Estimates for ideal, clean interfaces

crystal	method	remark	work of separation [J/m²]
ZrAl3(101)/Pt2Ge3(100) stack	ML-estimated r2SCAN+rVV10	-	3.23
hexagonal CdSe(11-20)/BaTiF6(10-10) stack	ML-estimated r2SCAN+rVV10	-	0.32
I-42d CuAlTe2(001) on P-3m1 SrMg2As2(10-11)	ML-estimated r2SCAN+rVV10	-	0.36
Re(0001)/AlB2(0001) stack	ML-estimated r2SCAN+rVV10	-	4.35
Lu(0001)/AgScSe2(10-12) stack	ML-estimated r2SCAN+rVV10	this method failed a lab check: work of separation	2.28
rock-salt NbN(100)/BiGaO3(100) stack	ML-estimated r2SCAN+rVV10	this method failed a lab check: work of separation	1.91
Cu(111) on Ta-ended Ta2AlC(0001) (211 MAX structure)	ML-estimated r2SCAN+rVV10	this method has passed no lab check, and failed one on pairs that react	4.36
SiS2(010)/CsPbCl3(100) stack	ML-estimated r2SCAN+rVV10	-	0.3
film of Mo(110) on wurtzite-type AlN(11−20)	ML-estimated r2SCAN+rVV10	this method failed its lab check	2.53
A15 W(100)/ScGe(001) stack	ML-estimated r2SCAN+rVV10	-	3.88
Ni2In3(0001)/K2Se3(110) stack	ML-estimated r2SCAN+rVV10	this method failed a lab check: work of separation	1.26
In(110)/CuAu(001) stack	ML-estimated r2SCAN+rVV10	-	2.41
film of CuAu(101) on C(110) (diamond type)	ML-estimated r2SCAN+rVV10	this method failed its lab check	2.49
OsP2(010)/Cs2S3(110) stack	ML-estimated r2SCAN+rVV10	-	0.61
Pd(110)/BaAg5(0001) stack	ML-estimated r2SCAN+rVV10	-	2.92
P6/mmm VB2(10-11) on P63/mmc Sc2O2S(0001)	ML-estimated r2SCAN+rVV10	this method failed a lab check: work of separation	0.66
MnGa(001)/ZrSi2(010) stack	ML-estimated r2SCAN+rVV10	-	3.69
Pd3Sn(110)/Ga2AsP(100) [zincblende (110)] stack	ML-estimated r2SCAN+rVV10	this method failed a lab check: work of separation	2.23
SnO2(101)/SrMg2Bi2(0001) stack	ML-estimated r2SCAN+rVV10	-	1.38
Ag(110)/RbIO3(11-20) stack	ML-estimated r2SCAN+rVV10	this method failed a lab check: work of separation	0.66
Li2CN2(101)/t-ZrO2(101) stack	ML-estimated r2SCAN+rVV10	-	0.8
I-42d CuAlTe2(001) on P-42m AgIn5Se8(001)	ML-estimated r2SCAN+rVV10	-	0.28
Hf(0001)/Mo5Si3(101) stack	ML-estimated r2SCAN+rVV10	-	4.47
Ta2O5(110)/HgCdO2(11-1) stack	ML-estimated r2SCAN+rVV10	-	0.98